formula & symmetry & system & theory & remark & result \\
\hline
interface between Sb3Y and ZrO2 & - & - & ML-r2SCAN meta-GGA & a learned potential made the glass; this method failed a lab check & metal gate effective work function 3.9 eV \\
amorphous La63Sb37 oxide & - & - & ML-HSE06 hybrid DFT & a learned potential made the glass & estimated E_gap (incl. tail states) 4.4 eV \\
Nb2O5(100) (C2/c) covered by ZrH2(112) (I4/mmm) & - & - & ML-r²SCAN+rVV10 with HSE06 band edges & this method failed a lab check & n-type SBH 0.3 eV \\
Sb30Te45Se15S10 glass (at.%) & - & - & ML-r²SCAN+rVV10 & a learned potential made the glass & formation energy E_f 0.0 eV/atom \\
tetragonal MgAg3 & I-4m2, no. 119 & - & ML-r2SCAN meta-GGA & - & estimated energy gap 0.0 eV \\
Sc0.8Zr0.2O1.37N0.15/4H-SiC gate stack & - & - & ML-r²SCAN with hybrid band edges & a learned potential made the glass; this method failed a lab check & ΔEc (insulator relative to the semiconductor) 0.3 eV \\
Co2TiSi & Fm-3m & - & ML-r²SCAN, quasi-harmonic to first order & - & r²SCAN orientation-averaged coefficient of linear thermal expansion at 300 K 8 10⁻⁶/K \\
Ba3Li2Ga2 & Immm & - & ML-r2SCAN meta-GGA & - & plasma frequency 2.1 eV \\
monoclinic ZnHPTeO6 & P2_1, no. 4 & (201)-oriented surface & ML-r2SCAN meta-GGA & - & H2O adsorption energy using the regularized-restored SCAN (r²SCAN) functional -1.0 eV \\
orthorhombic Hf3V8CdN6 & Cmc2_1, no. 36 & - & ML-r2SCAN meta-GGA & - & plasma frequency 2.0 eV \\
tetragonal InScSe2 & I4/mcm, no. 140 & neutral In vacancy defect, In-rich conditions & ML-r²SCAN+rVV10 & - & E_f 0.1 eV \\
Y2GeO4(CO3) & P-1 & (10-1) surface & ML-r2SCAN meta-GGA & - & IP 7.1 eV \\
pyrochlore Ca2Ta2O7 & - & (211)-oriented surface & ML-r2SCAN meta-GGA & - & IP 5.0 eV \\
monoclinic La3Ag3In & C2/m, no. 12 & - & ML-r2SCAN meta-GGA & - & plasma frequency 2.3 eV \\
monoclinic K2ScF5 & C2/m, no. 12 & - & ML-r2SCAN meta-GGA & - & formation energy -3.7 eV/atom \\
rhombohedral Ga4SnTe8 & R3m, no. 160 & - & ML-HSEsol & without LO-TO splitting & highest-frequency Γ mode without LO–TO splitting 223 cm-1 \\
orthorhombic BaAs2O4 & Pnma, no. 62 & O interstitial migration, ion charge: -2, path: the easiest & ML-HSE06 on a learned potential's paths & - & migration energy 0.6 eV \\
RhGe/GaAs(110) contact & - & - & ML-r2SCAN meta-GGA & - & interfacial energy γ 1.0 J/m2 \\
Sn(100) (I4_1/amd)/Y6WO12(10-11) (R-3) interface & - & - & ML-r²SCAN+rVV10 & this method failed a lab check & work of separation (WoS) 0.8 J/m2 \\
monoclinic PtSeO3 & C2/m, no. 12 & Pt vacancy defect & ML-r²SCAN+rVV10 with HSE06 band edges & further charges may be stable & E(0/1-) - E_VBM 0.3 eV \\
tetragonal Hf3S2 & I4/mmm, no. 139 & - & ML-r²SCAN+rVV10 & - & orientation-averaged linear expansion coefficient α(300 K) 8 10⁻⁶/K \\
tetragonal Na8N2S & I4_1md, no. 109 & Si atom occupying a N lattice site & ML-HSE06 hybrid DFT & further charges may be stable & E(0/1-) - E_VBM 1.7 eV \\
Pd6Co5 & Immm & (010) surface & ML-r2SCAN meta-GGA & - & E_vac − EF 4.8 eV \\
CoAuSn4 & P4/mmm & - & ML-r2SCAN meta-GGA & - & B0 86 GPa \\
Ti2P5O16 & P2/c & - & ML-r²SCAN+U & - & formation energy -2.6 eV/atom \\
orthorhombic Mg5ZnGa2Au4 & Immm, no. 71 & Ga–Zn antisite pair, charge: 0 & ML-r2SCAN meta-GGA & - & formation energy of a close antisite pair 0.0 eV \\
orthorhombic MgCoBiAu & Cmmm, no. 65 & - & ML-r2SCAN meta-GGA & - & formation energy -0.1 eV/atom \\
Zn0.93Sc0.07O0.53N0.34 glass & - & - & ML-r²SCAN+rVV10 & a learned potential made the glass & density 5.3 g/cm³ \\
monoclinic K4CrSn2Ge4O16 & Pc, no. 7 & (001)-oriented surface & ML-r2SCAN meta-GGA & - & IP 4.3 eV \\
CaLa2Y11Mg12Ag4 & P4/mmm & - & ML-r2SCAN meta-GGA & - & B0 44 GPa \\
I4/mmm SrGa4(112) on Fm-3m NaCl(110), fit 3 & - & - & ML-r²SCAN+rVV10 & this method failed a lab check & work of separation (WoS) 0.4 J/m2 \\
Fm-3m Mg2Sn(111) on R-3 MgPdF6(0001) & - & - & ML-r²SCAN+rVV10 & this method failed a lab check & work of separation (WoS) 4.6 J/m2 \\